Surrogate-model predictions

silicon, substitutional Lu on the Si sublattice diffusing with a Si vacancy [-1] | surrogate r2SCAN | kinetic barrier to long-range diffusion 2.59 eV